Approximate values from a learned model for real and hypothetical materials:

hexagonal Na6VGa4Te12Pd in P63/mcm, no. 193 was studied in ML-r2SCAN+rVV10, where its cohesive energy equals 3.07 eV/atom.
monoclinic FeCdBr4 in P2/c, no. 13 was studied in ML-r2SCAN+rVV10, where its cohesive energy equals 2.87 eV/atom.
Sr2Os in I4/mmm was studied in ML-r2SCAN, where its cohesive energy equals 3.58 eV/atom.
tetragonal CsRbSr2Hf2Nb2O12 in P-4m2, no. 115 was studied in ML-r2SCAN, where its cohesive energy equals 6.44 eV/atom.
rhombohedral CrRu2Rh2 in R-3m, no. 166 was studied in ML-r2SCAN, where its cohesive energy equals 5.38 eV/atom.
orthorhombic Mg2MnPd3S3 in Imm2, no. 44 was studied in ML-r2SCAN, where its cohesive energy equals 3.95 eV/atom.
CrB-type MnB was studied in ML-r2SCAN+rVV10, where its cohesive energy equals 5.45 eV/atom.
Co2RhSiSe5 in I4/mmm was studied in ML-r2SCAN+rVV10, where its cohesive energy equals 4.14 eV/atom.
hexagonal Ti3C in P63/mmc, no. 194 was studied in ML-r2SCAN, where its cohesive energy equals 5.89 eV/atom.
hexagonal TiSc6C4 in P-6m2, no. 187 was studied in ML-r2SCAN, where its cohesive energy equals 6.00 eV/atom.
Within ML-r2SCAN, tetragonal Ac2MnO2 in I4/mmm, no. 139 is found to have a cohesive energy of 5.60 eV/atom.
Within ML-r2SCAN, orthorhombic Mn2Ir3Al in Cmmm, no. 65 is found to have a cohesive energy of 5.90 eV/atom.
orthorhombic HgZnS2 in Pna21, no. 33 was studied in ML-r2SCAN+rVV10, where its cohesive energy equals 2.70 eV/atom.
tetragonal LiCa5Y4Ni3Rh2 in I4/mmm, no. 139 was studied in ML-r2SCAN, where its cohesive energy equals 3.82 eV/atom.
Within ML-r2SCAN, monoclinic V3FeSb32Pt12 in P2/m, no. 10 is found to have a cohesive energy of 3.92 eV/atom.
Within ML-r2SCAN+rVV10, triclinic Ra2CuO2F in P-1, no. 2 is found to have a cohesive energy of 4.82 eV/atom.
Within ML-r2SCAN+rVV10, tetragonal NCl5 in P4/nmm, no. 129 is found to have a cohesive energy of 1.98 eV/atom.
Within ML-r2SCAN, tetragonal Mo3Pt4Cu in P4/mmm, no. 123 is found to have a cohesive energy of 5.78 eV/atom.
monoclinic LaY10Ta4TcO28 in P2, no. 3 was studied in ML-r2SCAN, where its cohesive energy equals 7.23 eV/atom.
monoclinic ScInGe2O7 in C2, no. 5 was studied in ML-r2SCAN, where its cohesive energy equals 5.38 eV/atom.
hexagonal Nb4InAs2N in P-6m2, no. 187 was studied in ML-r2SCAN, where its cohesive energy equals 5.50 eV/atom.
trigonal RbTlSrF6 in P312, no. 149 was studied in ML-r2SCAN+rVV10, where its cohesive energy equals 4.11 eV/atom.
Within ML-r2SCAN+rVV10, monoclinic Sn15IrFe16 in Pm, no. 6 is found to have a cohesive energy of 4.21 eV/atom.
monoclinic Hf15NiGe16 in Cm, no. 8 was studied in ML-r2SCAN, where its cohesive energy equals 5.73 eV/atom.